Estimates for ideal, clean interfaces

According to estimated r2SCAN+rVV10, Ag(001) on RhSi(001) (FeSi structure) (remark: this method has passed no lab check, and failed one on pairs that react) has an ideal work of separation of 2.12 J m-2.

At the estimated r2SCAN+rVV10 level, the Mg(0001)/C49-type TiSi2(111) interface (remark: this method has passed no lab check, and failed one on pairs that react) shows an ideal work of separation of 1.64 J m-2.